Estimates for ideal, clean interfaces

ML-predicted r2SCAN+rVV10 run on Pm-3m TmMg(100) on P6/mmm ScB2(0001) finished: work of separation = 4.43 J/m²
ML-predicted r2SCAN+rVV10 run on hexagonal Co(0001) deposited on trigonal CaMg₂N₂(0001) (remark: this method failed a lab check: work of separation) finished: work of separation = 1.35 J/m²
ML-predicted r2SCAN+rVV10 run on monoclinic NbSb₂(20-1) deposited on cubic HoTl(100) finished: work of separation = 2.5 J/m²
ML-predicted r2SCAN+rVV10 run on cubic Cr(110) deposited on monoclinic Nb₂Se(100) finished: work of separation = 2.86 J/m²
ML-predicted r2SCAN+rVV10 run on hexagonal Ti₂GaC(0001) deposited on orthorhombic Cs₂Se₃(010) (remark: this method failed a lab check: work of separation) finished: work of separation = 1.9 J/m²
ML-predicted r2SCAN+rVV10 run on hexagonal TaGe₂(0001) deposited on trigonal CaCd₂P₂(0001) (remark: this method failed a lab check: work of separation) finished: work of separation = 1.33 J/m²
ML-predicted r2SCAN+rVV10 run on cubic LaPd₃(100) deposited on monoclinic NdSe₂(100) (remark: this method failed a lab check: work of separation) finished: work of separation = 1.99 J/m²
ML-predicted r2SCAN+rVV10 run on tetragonal Ta₂B(001) deposited on cubic RbI(100) (remark: this method failed a lab check: work of separation) finished: work of separation = 0.44 J/m²
ML-predicted r2SCAN+rVV10 run on cubic ZrB₁₂(111) deposited on orthorhombic InS(010) (remark: this method failed a lab check: work of separation) finished: work of separation = 1.92 J/m²
ML-predicted r2SCAN+rVV10 run on TiSi₂(010) (Cmcm) deposited on orthorhombic ZrGe(001) finished: work of separation = 2.73 J/m²
ML-predicted r2SCAN+rVV10 run on Pa-3 MgSe2(110) on P-3m1 ZrS2(0001) finished: work of separation = 0.23 J/m²
ML-predicted r2SCAN+rVV10 run on Im-3m Na(110) on Im-3m Cs(100) finished: work of separation = 0.23 J/m²
ML-predicted r2SCAN+rVV10 run on P4/mmm FePd(001) on Cmcm TiSi2(010) finished: work of separation = 4.7 J/m²
ML-predicted r2SCAN+rVV10 run on Fd-3m LiGa(100) on Fm-3m AgCl(100) (remark: this method failed a lab check: work of separation) finished: work of separation = 1.23 J/m²
ML-predicted r2SCAN+rVV10 run on cubic BAs(111)B deposited on trigonal MgAl₂C₂(0001) finished: work of separation = 2.42 J/m²
ML-predicted r2SCAN+rVV10 run on R-3m PtTe(0001) on P63/mmc Cd(0001) finished: work of separation = 0.72 J/m²